Surrogate-model predictions

tetragonal AgGaS2(101)/tetragonal Ba3In2O6(001) interface | surrogate r2SCAN+rVV10 | W_sep 0.78 J m⁻²
Pnma SrIn2O4(001) on Pnma SrY2O4(001) | surrogate r2SCAN+rVV10 | W_sep 2.51 J m⁻²
Fm-3m NiSi2(110) on R3m NiS(11-20) | surrogate r2SCAN+rVV10 | W_sep 1.89 J m⁻²
cubic VIr3(110)/rhombohedral NdAlO3(10-14) interface | surrogate r2SCAN+rVV10 (remark: this method failed a lab check: work of separation) | W_sep 2.34 J m⁻²
tetragonal Ti5Si4(001)/cubic V3Sn(100) interface | surrogate r2SCAN+rVV10 | W_sep 4.41 J m⁻²
tetragonal Mn3Ga(001)/orthorhombic Pd3Te2(010) interface | surrogate r2SCAN+rVV10 | W_sep 3.13 J m⁻²
orthorhombic PbCl2(001)/rhombohedral YOF(0001) interface | surrogate r2SCAN+rVV10 | W_sep 0.29 J m⁻²
cubic NdB6(111)/trigonal SrGeTeO6(0001) interface | surrogate r2SCAN+rVV10 (remark: this method failed a lab check: work of separation) | W_sep 0.9 J m⁻²
cubic NdCd(111)/hexagonal TaB2(0001) interface | surrogate r2SCAN+rVV10 | W_sep 3.77 J m⁻²
rhombohedral PdCoO2(0001)/orthorhombic Ni2Ge(100) interface | surrogate r2SCAN+rVV10 | W_sep 4.12 J m⁻²
cubic Ir(111)/rhombohedral LaCuO2(01-12) interface | surrogate r2SCAN+rVV10 (remark: this method failed a lab check: work of separation) | W_sep 1.63 J m⁻²
Pmc21 AlGaN2(100) [wurtzite (11-20)] on Fd-3m MgSc2S4(100) | surrogate r2SCAN+rVV10 | W_sep 1.36 J m⁻²
trigonal Mg3Nb6O11(10-10)/trigonal HfS2(0001) interface | surrogate r2SCAN+rVV10 | W_sep 1.07 J m⁻²
hexagonal PtSb(10-10)/cubic ZrN(100) interface | surrogate r2SCAN+rVV10 | W_sep 1.44 J m⁻²
tetragonal CoPt(001)/cubic ZnGa2O4(100) interface | surrogate r2SCAN+rVV10 (remark: this method failed a lab check: work of separation) | W_sep 2.97 J m⁻²
Fm-3m NdSb(100) on P63/mmc Ti3SiC2(10-12) | surrogate r2SCAN+rVV10 | W_sep 1.56 J m⁻²
hexagonal NbAu2(10-10)/orthorhombic Cr3C2(001) interface | surrogate r2SCAN+rVV10 | W_sep 5.18 J m⁻²
trigonal NiTe2(0001)/cubic Rb2O(110) interface | surrogate r2SCAN+rVV10 (remark: this method failed a lab check: work of separation) | W_sep 0.57 J m⁻²
TiN(001)/Pd2Si(0001) | surrogate r2SCAN+rVV10 (remark: this method has passed no lab check, and failed one on pairs that react) | W_sep 1.98 J m⁻²
cubic NaH(100)/cubic BaSnO3(100) interface | surrogate r2SCAN+rVV10 | W_sep 1.4 J m⁻²
P-62m TaN(10-10) on Fm-3m K2SnCl6(111) | surrogate r2SCAN+rVV10 (remark: this method failed a lab check: work of separation) | W_sep 2.02 J m⁻²
K(110)/C-ended WC(0001) | surrogate r2SCAN+rVV10 (remark: this method has passed no lab check, and failed one on pairs that react) | W_sep 1.64 J m⁻²
tetragonal ZrO2(100)/tetragonal FeGa3(101) interface | surrogate r2SCAN+rVV10 | W_sep 1.44 J m⁻²
I4/mmm Pa(110) on F-43m Li2AgSb(100) | surrogate r2SCAN+rVV10 (remark: this method failed a lab check: work of separation) | W_sep 2.23 J m⁻²